Estimates, from a fitted model

For each compound: ML-estimated lattice thermal conductivity [W/(m K)]; ML-estimated formation enthalpy [eV atom⁻¹]; ML-estimated highest optical phonon frequency [cm⁻¹]; ML-estimated volume per atom [Å³]; ML-estimated elastic modulus [gigapascals]
Sr₃Al₀.₇₅Ga₀.₂₅P₃: 1.68, -1.20, 400, 26.5, 73
Mn₅Si₀.₀₅P₀.₉₅B₂ [I4/mcm, no. 140]: 14.8, -0.47, 660, 9.99, 286
Y₀.₈₁₉Ce₀.₀₉₁Mn₄P₁₁.₉₇: 8.2, -0.53, 500, 14.37, 245
CdGe0.1Si0.9N2: 16.7, -0.67, 950, 12.02, 226
HfBaSb₂: 2.53, -0.92, 170, 31.7, 71
AlPrSb: 3.17, -0.90, 300, 26.1, 89
Ga6NiPd: 1.69, -0.37, 260, 16.01, 118
BRu₂Nb: 15.7, -0.54, 410, 12.48, 411